Predictions of a model fitted to DFT (not calculations):

| Crystal | Symmetry | Case | Method | Remark | Result |
|---|---|---|---|---|---|
| 1L InSe contacted by Bi(0001) | - | - | ML-r2SCAN+rVV10 | - | unrelaxed interfacial cleavage energy 0.25 J/m^2 |
| LaYTi2B6F32 | R-3 | F vacancy diffusion, ion charge: -1, path: the easiest | ML-HSE06 on a learned potential's paths | - | barrier height for migration 0.52 eV |
| In0.0625Al0.875Ga0.0625N/ZnO heterostructure, (0001) orientation, at the in-plane lattice constant of ZnO | - | - | ML-HSE06 + SOC | this method failed a lab check | CBO (ZnO − In0.0625Al0.875Ga0.0625N) -1.21 eV |
| Ta4TcC4 | I4/m | Tc vacancy diffusion, path: the easiest | ML-r2SCAN on a learned potential's paths | - | barrier height for migration 3.88 eV |
| orthorhombic Zn2SnO4(100) [spinel (110)] grown on ThGeO4(100) (I4_1/amd) | - | - | ML-r2SCAN+rVV10 with HSE06 band edges | - | VBO (Zn2SnO4 − ThGeO4) 1.05 eV |
| amorphous Ge67V33 oxide | - | - | ML-r2SCAN+rVV10 | a learned potential made the glass | density (d) 3.70 g/cm3 |
| ScNi2Ga/GaN(000-1) metal-semiconductor junction | - | - | ML-r2SCAN with HSE06 band edges | this method failed a lab check | Schottky barrier Φ_n 0.38 eV |
| C16H20FeN14Se2 | P-1 | - | ML-HSE06 | - | estimated band gap 3.45 eV |